| crystal | symmetry | functional | VLT (10 nm film) [%] |
|---|---|---|---|
| ZnRh$_2$NiC | P4/mmm | ML-DFT-r2SCAN | 23.6 |
| Zn$_3$Ni$_3$Ge$_2$ | Pmmm | ML-DFT-r2SCAN | 30.9 |
| Fe$_2$Mn$_2$Sc | Cmcm | ML-DFT-r2SCAN | 23.6 |
| Pd$_2$NiSc$_4$ | R$\bar{3}$m | ML-DFT-r2SCAN | 44.9 |
| IrP3 | P4/nmm | ML-DFT-r2SCAN | 32.5 |
| Sn$_6$CuSe$_3$S$_2$ | I$\bar{4}$2m | ML-r2SCAN+rVV10 | 21.9 |
| CuBa$_2$SiSb$_2$ | P$\bar{6}$m2 | ML-r2SCAN+rVV10 | 35.1 |
| InNi$_5$Ge | P4/mmm | ML-DFT-r2SCAN | 28.7 |
| Au$_2$Pd$_9$N | P4/mmm | ML-DFT-r2SCAN | 25.7 |
| Tl$_3$SiHg$_3$Se | P3 | ML-DFT-r2SCAN | 18.2 |
| BiRhMgAs | P$\bar{3}$1m | ML-r2SCAN+rVV10 | 29.0 |
| ZrMo2Zn | P4/mmm | ML-DFT-r2SCAN | 15.9 |
| Al$_9$Co$_2$La | P6/mmm | ML-DFT-r2SCAN | 16.1 |
| Ga$_6$Ni$_3$La$_2$ | P$\bar{6}$2m | ML-DFT-r2SCAN | 28.7 |
| HfZn5 | P6/mmm | ML-DFT-r2SCAN | 22.7 |
| cobalt mononitride | C2/m | ML-DFT-r2SCAN | 22.4 |